Rough figures, taken from calculations and perturbed at random

[approximate DFT-HSE06] wurtzite GaN (P63mc), Al on Ga's site next to interstitial Be: binding energy (positive if they attract) (Fermi level at the valence band's top) = -0.02 eV
[approximate DFT-HSE06] wurtzite aluminum nitride (P6₃mc), Ca_Al–V_N: binding energy (positive if they attract) (Fermi level at the valence band's top) = 1.94 eV
[approximate DFT-HSE06] wurtzite ZnO (P63mc), Cu on Zn's site next to a vacancy of O: binding energy (positive if they attract) (Cu_Zn(0) + v_O(+1) → Cu_Zn–v_O(+1)) = 0.25 eV
[approximate DFT-HSE06] diamond cubic silicon (Fd3̄m), Oᵢ–Oᵢ: binding energy (positive if they attract) (between neutral defects) = 0.57 eV
[approximate DFT-HSE06] zinc-blende ZnS (F4̄3m), Ag_Zn–V_Zn (remark: the host may rearrange around Ag_Zn–v_Zn(0); Ag_Zn–v_Zn can rearrange into a lower defect): binding energy (positive if they attract) (Ag_Zn(0) + v_Zn(0) → Ag_Zn–v_Zn(0)) = 0.78 eV
[approximate DFT-HSE06] α-quartz silica, Al_Si–Kᵢ: binding energy (positive if they attract) (Al_Si(-1) + K_i(+1) → Al_Si–K_i(0)) = 0.75 eV
[approximate DFT-HSE06] HfZrO4 (Pc), Sc on Hf's site next to Y on Zr's site, an ordered alloy: binding energy (positive if they attract) (Sc_Hf(-1) + Y_Zr(-1) → Sc_Hf–Y_Zr(-2)) = 0.03 eV
[approximate DFT-HSE06] m-hafnium oxide, Nb_Hf–Zr_Hf: binding energy (positive if they attract) (Nb_Hf(0) + Zr_Hf(0) → Nb_Hf–Zr_Hf(0)) = 0 eV